Estimates, from a fitted model

Columns: ML-estimated resistivity [μΩ cm]; ML-estimated Debye temperature [K]
iron nickel carbide FeNi3C is 90 381
Mo4CaSi3 is 90 461
dysprosium lutetium boride Dy0.4Lu0.6B2 is 25 610
holmium ruthenium carbide Ho3RuC4 is 130 418
terbium manganese germanide TbMn2Ge2 is 130 341
lithium cobalt phosphide LiCoP is 73 432
Ce2Co2Pb intermetallic (P42/mnm) is 120 189
CaFe2As0.7P1.3 is 130 341
lanthanum lutetium phosphide La0.3Lu0.7P is 90 332
NbNi2 is 17 402
GdSr intermetallic is 74 150
Zr3SiC2 is 36 595
Ce11Pd3.84Sr0.16In9 intermetallic (Cmmm) is 120 193
copper tin telluride Cu7Sn16Te6 is 41 191
Co1.9Ru0.1MnSi is 39 506
Zn2Au intermetallic is 7.6 219